# Values estimated by a neural network (not calculations)

[ML-r2SCAN + spin-orbit coupling] Cs5LiCl2F4 [C2/m]: valence spin splitting = 0.00 meV
[ML-DFT-r2SCAN] Zr2Ir2GaAs [I-42d]: highest polar longitudinal frequency = 255 cm-1